These calculated values have been blurred a little, so none is exact

With approximate HSE06, we obtain for Se replacing an As atom beside N on the As site in zinc-blende GaAs a binding energy for E_F pinned at the valence band's top of 0.05 eV.

With approximate HSE06, we obtain for a complex of Ti occupying one Ga site and a vacancy left by a missing Ga atom at nearest-neighbour separation in beta-Ga2O3 in C2/m (remark: v_Ga can rearrange into a lower defect) a binding energy associated with Ti_Ga(+1) + v_Ga(-1) → Ti_Ga–v_Ga(0) of 1.16 eV.

With approximate HSE06, we obtain for a single Sr atom replacing La next to Y occupying one La site in A-La2O3 a binding energy associated with Sr_La(0) + Y_La(0) → Sr_La–Y_La(0) of -0.06 eV.

With approximate HSE06, we obtain for an O_N substitution next to a vacant N site in orthorhombic Si2N2O (remark: v_N can rearrange into a lower defect) a fixed-charge binding energy for O_N(-1) + v_N(-1) → O_N–v_N(-2) of 0.82 eV.

With approximate HSE06, we obtain for the F_O substitutional defect paired with one S atom in place of a host O atom at nearest-neighbour distance in monoclinic HfO2 (remark: a level of F_O–S_O may be missing) a binding energy in the neutral charge state of 0.44 eV.

Calculations on the C_N-Ti_Al complex in wurtzite AlN in P63mc with approximate HSE06 (remark: C_N–Ti_Al(+4) may not be converged) yield a complex binding energy, C_N(+3) + Ti_Al(+1) → C_N–Ti_Al(+4) of -0.82 eV.

Calculations on a single F interstitial and Zr substituting for In side by side in bixbyite In2O3 in Ia-3 with approximate HSE06 (remark: F_i can rearrange into a lower defect) yield a binding energy in the neutral charge state of 2.33 eV.

Calculations on substitutional nitrogen on the oxygen sublattice next to a vacancy on the oxygen site in hafnon (HfSiO4) with approximate HSE06 yield an association energy for N_O(-1) + v_O(-2) → N_O–v_O(-3) of -0.33 eV.

With approximate HSE06, we obtain for a nearest-neighbor pair of a Sc_Si substitution and a B atom occupying a C site in 4H-SiC in P63mc (remark: B_C–Sc_Si can rearrange into a lower defect) a binding energy (attraction positive) for B_C(-1) + Sc_Si(-1) → B_C–Sc_Si(-2) of -1.31 eV.

Calculations on a single Al atom replacing Zr paired with an interstitial F atom at nearest-neighbour distance in monoclinic ZrO2 in P21/c with approximate HSE06 (remark: Al_Zr–F_i(0) can rearrange into a lower defect; Al_Zr–F_i can rearrange into a lower defect; the host may rearrange around F_i(0); F_i can rearrange into a lower defect) yield a binding energy of the 0 complex of 2.22 eV.

With approximate HSE06, we obtain for Sn on the In sublattice as a nearest neighbour of an empty In lattice site in zinc-blende InP in F-43m (remark: Sn_In–v_In can rearrange into a lower defect; v_In can rearrange into a lower defect) a fixed-charge binding energy for Sn_In(+1) + v_In(-3) → Sn_In–v_In(-2) of 1.04 eV.

With approximate HSE06, we obtain for interstitial oxygen paired with interstitial oxygen in α-Al2O3 in R-3c a complex binding energy for total charge -2 of 0.84 eV.